Predictions of a model fitted to DFT for real and hypothetical materials (not calculations):

With ML-r2SCAN+rVV10, we obtain for a film of thallium(0001) on Mg-ended potassium magnesium fluoride (001) (remark: this method failed a lab check) an ideal work of separation of 0.34 J m-2. Calculations on a film of scandium trialuminide (111) on osmium diboride (210) with ML-r2SCAN+rVV10 (remark: this method failed a lab check) yield an ideal work of separation of 3.04 J m-2.